Q: What does ML-DFT (r2SCAN) give for a-SiO₂/(Ba,Nd)O_x/a-HfO₂ (Ba:Nd = 50:50 in the interlayer) (remark: a learned potential made the glass; this method failed a lab check; the HfO2 is largely crystalline)?
A: The gate threshold voltage shift is -1.039 V.

Q: What does ML-r2SCAN+rVV10 give for amorphous Ge64Fe36 oxide (remark: a learned potential made the glass)?
A: The formation energy relative to the pure elements is -1.84 eV atom⁻¹.

Q: What does ML-hybrid DFT (HSE06) give for TaTl₃Se₂ in #160?
A: The estimated band gap E_g is 0.00 eV.

Task: estimate the ML-r2SCAN+rVV10 result for matlockite-type BaHCl (001) on orthorhombic PtSi (011) (remark: this method failed a lab check).
Answer: work of separation 0.47 J/m²

Task: estimate the ML-DFT (r2SCAN) result for MgZn3Al2 in Cmmm.
Answer: bulk modulus B_0 77 GPa

Q: What does ML-r2SCAN+rVV10 with HSE06 band edges give for Ag (111)/α-cristobalite-type SiO₂ (001)?
A: The Φ_Bn is 3.51 eV.

Q: What does ML-r2SCAN+rVV10 give for a Sb (0001) contact to ML SnS?
A: The unrelaxed separation energy per unit area is 0.35 J/m².

Task: estimate the ML-DFT (r2SCAN) result for Ni₅CaSi₂ in #139.
Answer: Drude plasma frequency 3.58 eV

Task: estimate the ML-DFT (r2SCAN) result for the RhCoSi(001) surface in #129.
Answer: electron work function 4.50 eV

Task: estimate the ML-DFT (r2SCAN) result for Mg₄TeSe₃ in #215.
Answer: r2SCAN electronic dielectric constant 4.45

Q: What does ML-r2SCAN+rVV10 with HSE06 band edges give for cubic Ge (100)/tetragonal ZnSiAs₂ (100), lattice match 3?
A: The band offset VBM(Ge) − VBM(ZnSiAs₂) is 0.63 eV.

Q: What does ML-r2SCAN+D3 give for a-Ga₅As₅₂Se₂₉S₁₄ (at.%) (remark: a learned potential made the glass)?
A: The energy of formation (E_form) is -0.06 eV atom⁻¹.

Q: What does ML-DFT (r2SCAN) give for the ZrO₂/crystalline AuTaC₂ interface (remark: a learned potential made the glass; this method failed a lab check)?
A: The Φ_m,eff is 4.39 eV.

Q: What does ML-DFT (r2SCAN) give for the Al₃Ca₂Si(01-18) surface in #166?
A: The E_surf is 0.93 J/m².

Task: estimate the ML-DFT (r2SCAN) result for Al₅Ni₄V in #123.
Answer: bulk modulus B_0 160 GPa

Task: estimate the ML-r2SCAN+rVV10 result for a Zr (0001) contact to ML SnS.
Answer: unrelaxed separation energy per unit area 4.71 J/m²

Task: estimate the ML-DFT (r2SCAN) result for Nd2TiIrO7 in P6422 (remark: without LO-TO splitting).
Answer: highest-frequency Γ mode without LO–TO splitting 755 1/cm

Task: estimate the ML-DFT (r2SCAN) result for BiMg₅Ca₆ in #71.
Answer: ΔH_f -0.23 eV atom⁻¹

Q: What does ML-r2SCAN with HSE06's shift give for amorphous Ti53La28Al19 oxide (remark: a learned potential made the glass; this method failed a lab check)?
A: The estimated Tauc gap is 4.38 eV.

Q: What does ML-DFT (r2SCAN) give for the (011) surface of MgCo6Ga6 in Immm?
A: The E_surf is 1.65 J/m².

Task: estimate the ML-DFT (r2SCAN) result for MnAs on Si(110).
Answer: interfacial energy per unit area (γ_int) 2.07 J/m²

Task: estimate the ML-DFT (r2SCAN) result for In₂GaLiAs₂Se₂ in #26.
Answer: estimated band gap E_g 0.91 eV

Task: estimate the ML-r2SCAN+rVV10 result for the CuB₂S₄(111) surface in #227.
Answer: electron work function 5.70 eV

Task: estimate the ML-hybrid DFT (HSE06) result for InMgKCl₆ in #163.
Answer: estimated band gap E_g 5.41 eV